Surrogate-model predictions

[surrogate hybrid DFT (HSE06)] HfO2 [Pca21], Ba on Hf's site next to In on Hf's site: binding energy (isolated defects minus complex) for Ba_Hf⁻² + In_Hf⁻¹ → (Ba_Hf-In_Hf)⁻³ = -0.14 eV
[ML-hybrid DFT (HSE06)] monoclinic zirconium dioxide [P2₁/c], nitrogen interstitial defect complexed with calcium at the zirconium position: binding energy (isolated defects minus complex) for Ca_Zr⁻² + Nᵢ⁻² → (Ca_Zr-Nᵢ)⁻⁴ = -0.54 eV